A fitted model's guesses for known or invented materials

ML-HSE06 with spin–orbit coupling run on interface of AlxGa1−xSb (x = 0.875) with AlSb on a (001) In0.125Ga0.875Sb substrate (remark: this method failed a lab check) finished: conduction band offset ΔEc (positive if lower in Al0.875Ga0.125Sb) = 0.0 eV
ML-r2SCAN+rVV10 run on CuMnSrBa in R3m finished: plasma frequency = 2.1 eV
ML-r2SCAN+rVV10 run on Sc (10-10)/Bi2Te3 monolayer finished: unrelaxed separation energy per unit area = 4.6 J/m2
ML-r2SCAN+rVV10 run on TlK3S3 in C2/m finished: G = 8 GPa
ML-r2SCAN run on Si3TeO8 in Pca21, (010) face finished: VBM depth below vacuum = 7.7 eV
ML-r2SCAN run on Mo5Ta4Hf in P4/mmm, (111) face finished: workfunction = 4.4 eV
ML-r2SCAN+rVV10 run on SnGeO3 in R-3 (remark: without LO-TO splitting) finished: maximum zone-center phonon frequency (no LO-TO splitting) = 729 1/cm
ML-HSE06 with spin–orbit coupling run on interface of Ge with Si1−xGex (x = 0.9375) on a (001) Si substrate (remark: this method failed a lab check) finished: valence band offset ΔEv (positive if lower in Si0.0625Ge0.9375) = 0.1 eV